ML estimates.

Crystal & Method & Result \\
\hline
trigonal Si$_3$N$_4$(10-10) on a GaP(110) substrate & ML-r2SCAN+rVV10 with HSE06 band edges & band offset VBM(Si$_3$N$_4$) − VBM(GaP) -1.28 eV \\
ZnV$_2$O$_6$(10-1) on an Ag$_3$PS$_4$(100) substrate, coincidence cell 2 & ML-r2SCAN+rVV10 with HSE06 band edges & band offset VBM(ZnV$_2$O$_6$) − VBM(Ag$_3$PS$_4$) -2.23 eV \\
Ibam SiS2(100) on F-43m GaN(111)A, fit 2 & ML-r2SCAN+rVV10 with HSE06 band edges & band offset VBM(SiS$_2$) − VBM(GaN) 0.80 eV \\
Si$_2$N$_2$O(110) on a SnTe(100) substrate & ML-r2SCAN+rVV10 with HSE06 band edges & band offset VBM(Si$_2$N$_2$O) − VBM(SnTe) -2.87 eV \\